Neural-network predictions for possibly hypothetical materials (not first-principles results)

| formula | functional | remark | threshold-voltage change (ΔVTH) [V] |
|---|---|---|---|
| amorphous SiO2/HfO2 with an oxide layer of 50% La and 50% P | ML-DFT (r2SCAN) | a learned potential made the glass; this method failed a lab check; the HfO2 is largely crystalline | -0.490 |
| amorphous SiO2/HfO2 with an oxide layer of 75% Nd and 25% La | ML-DFT (r2SCAN) | a learned potential made the glass; this method failed a lab check; the HfO2 is largely crystalline | -0.597 |
| a-SiO₂/a-HfO₂ heterostructure with a ternary oxide interlayer of 75 cation% Ta and 25 cation% Ca | ML-DFT (r2SCAN) | a learned potential made the glass; this method failed a lab check; the HfO2 is largely crystalline | -0.316 |
| a-SiO₂/a-HfO₂ heterostructure with a ternary oxide interlayer of 75 cation% Po and 25 cation% Dy | ML-DFT (r2SCAN) | a learned potential made the glass; this method failed a lab check; the HfO2 is largely crystalline | -0.785 |